Surrogate-model predictions

estimated r2SCAN+rVV10 gives P-3m1 MgI2(0001) on Fm-3m CsF(100) a work of separation W_sep of 0.15 J m⁻².
estimated r2SCAN+rVV10 predicts that hexagonal Ti(10-10) with a tetragonal TaP(001) overlayer has a work of separation W_sep of 5.01 J m⁻².
estimated r2SCAN+rVV10 gives tetragonal ZnGa2S4(100) with a W(110) [Pm-3n] overlayer (remark: this method failed a lab check: work of separation) a work of separation W_sep of 2.23 J m⁻².
estimated r2SCAN+rVV10 gives GaSe(0001) [P-6m2] with a cubic LaZn(110) overlayer (remark: this method failed a lab check: work of separation) a work of separation W_sep of 0.68 J m⁻².
estimated r2SCAN+rVV10 gives Imm2 Cu2SnTe3(010) on Fd-3m CoCr2O4(110) (remark: this method failed a lab check: work of separation) a work of separation W_sep of 1.03 J m⁻².
estimated r2SCAN+rVV10 gives La(001) bonded to TiSi2(010) (C49 type) (remark: this method has passed no lab check, and failed one on pairs that react) a work of separation W_sep of 2.64 J m⁻².
estimated r2SCAN+rVV10 predicts that tetragonal V8N(100) with a cubic Pb(100) overlayer has a work of separation W_sep of 2.52 J m⁻².
estimated r2SCAN+rVV10 predicts that Pm-3m NiAl(110) on I4/mmm In(101) has a work of separation W_sep of 1.79 J m⁻².
estimated r2SCAN+rVV10 gives Fm-3m Ni(111) on I4/mcm Hf2Ge(112) a work of separation W_sep of 3.89 J m⁻².
estimated r2SCAN+rVV10 predicts that Pm-3n Cr3Si(100) on P63/mmc Zn(0001) has a work of separation W_sep of 2.92 J m⁻².
estimated r2SCAN+rVV10 gives cubic TiIr3(100) with a cubic Po(100) overlayer a work of separation W_sep of 2.57 J m⁻².
estimated r2SCAN+rVV10 predicts that hexagonal Mg(0001) with a cubic Y2C3(100) overlayer has a work of separation W_sep of 1.31 J m⁻².
estimated r2SCAN+rVV10 gives monoclinic Cu2GeSe3(010) with an orthorhombic P(010) overlayer a work of separation W_sep of 0.24 J m⁻².
estimated r2SCAN+rVV10 predicts that tetragonal CrO2(110) with a cubic Ta(110) overlayer has a work of separation W_sep of 3.87 J m⁻².
estimated r2SCAN+rVV10 predicts that P2/c ScNbO4(11-1) on C2/m SrBi2O4(100) has a work of separation W_sep of 0.46 J m⁻².
estimated r2SCAN+rVV10 gives Pm-3m HoRh(100) on Pna21 MgGeN2(010) (remark: this method failed a lab check: work of separation) a work of separation W_sep of 2.7 J m⁻².